This document contains no calculations or measurements, only machine-learned estimates of what each named method would give. Some random noise has been added.

In the estimated HSE06 description of an added Cl atom on top of the layer and Ca at a site normally held by Mo on neighbouring sites in monolayer MoS2 (remark: all defects neutral), the pairwise binding energy is 0.62 eV.
Estimated r2SCAN | an extra Zr atom between lattice sites at the boundary between SiGe(110) and a film of ZrVSi (remark: an idealized interface) | dopant segregation energy (best interface site relative to the semiconductor interior, negative if the interface is preferred) | -3.7 eV
The estimated HSE06 prediction for the neutral complex binding energy of a single C interstitial and a single Pd interstitial side by side in InP (F-43m) is about 0.94 eV.
Note on ZnO containing the H_O substitutional defect and As substituting for O as nearest neighbours: binding energy (separated minus paired, all defects neutral) with estimated HSE06 is 0.55 eV.
With estimated HSE06, the neutral complex binding energy for a single As atom replacing O adjacent to substitutional Te on the O site in Sc2O3 (Ia-3) is about 1.0 eV.
If you need the segregation energy per atom (most stable interface position minus a position inside the semiconductor) for an extra Zr atom between lattice sites at the V3B2/Si(001) interface (remark: an idealized interface), estimated r2SCAN gives -2.9 eV.
Our estimated HSE06 estimate of the neutral-pair binding energy for the Pd_Ge substitutional defect adjacent to interstitial Sc in rutile GeO2 is 3.3 eV.
The pair stabilization energy (energy saved by combining two neutral defects into a neutral complex) that estimated HSE06 assigns to a defect pair in Ge with an extra Fe atom between lattice sites next to an interstitial Nb atom is about 1.6 eV.
Note that the estimated HSE06 binding energy (energy released when two neutral defects form a neutral pair) for the first-neighbour pair formed by Y substituting for Si and one C atom in place of a host N atom in orthorhombic Si2N2O is 0.3 eV.
With exchange and correlation described by estimated r2SCAN, the solute segregation energy (energy with the dopant at its preferred interface site less that with it in the semiconductor) for substitutional Se where LaGe meets SiGe(001) (remark: an idealized interface) is about -1.54 eV.
If you need the binding energy (energy released when two neutral defects form a neutral pair) for the nearest-neighbour pair of interstitial Pd and an extra Nb atom between lattice sites in TiO2 (I41/amd), estimated HSE06 gives about 0.67 eV.
[estimated r2SCAN+rVV10] The relaxed work of separation (cost per unit area of detaching the film, with the impurity on the more favourable face) for the interface between Na(110) and B-ended aluminium diboride-type TiB2(0001) containing 14.0 atoms/nm² of O (remark: this method has passed no lab check, and failed one on pairs that react) is 3.42 J/m².
